Estimated by a model fitted to DFT

ML-predicted r2SCAN+rVV10 run on tetragonal Ta2Si(112) on rhombohedral Y2C(10-14) finished: work of separation = 2.5 J/m²
ML-predicted r2SCAN+rVV10 run on P63/mmc Cd(0001) on R3m Sb2TeSe2(0001) (remark: this method failed a lab check: work of separation) finished: work of separation = 0.4 J/m²
ML-predicted r2SCAN+rVV10 run on cubic MnO(100) on defect chalcopyrite ZnIn2Te4(100) finished: work of separation = 0.4 J/m²
ML-predicted r2SCAN+rVV10 run on cubic PdCu3(100) on cubic MgTe2(100) (remark: this method failed a lab check: work of separation) finished: work of separation = 1.4 J/m²
ML-predicted r2SCAN+rVV10 run on hexagonal AuSn(10-11) on bcc Cr(100) finished: work of separation = 2.7 J/m²
ML-predicted r2SCAN+rVV10 run on cubic YIr2(111) on cubic YB12(111) finished: work of separation = 5.6 J/m²
ML-predicted r2SCAN+rVV10 run on fcc Pd(100) on bcc Nb(100) finished: work of separation = 4.7 J/m²
ML-predicted r2SCAN+rVV10 run on Pm-3m SrMg(100) on Pm-3m MgAu(100) finished: work of separation = 2.4 J/m²
ML-predicted r2SCAN+rVV10 run on F-43m HfPdSn(110) on R3c BiAlO3(11-20) finished: work of separation = 2.6 J/m²
ML-predicted r2SCAN+rVV10 run on P63mc Ru7B3(0001) on Im-3m Cr(111) finished: work of separation = 5.2 J/m²
ML-predicted r2SCAN+rVV10 run on P2/c InTaO4(010) on Fm-3m ZrO2(110) finished: work of separation = 1.8 J/m²
ML-predicted r2SCAN+rVV10 run on CuZn(110) on PbF2(111) (fluorite structure) (remark: this method failed a lab check: a work of adhesion's change between two substrates) finished: work of separation = 0.6 J/m²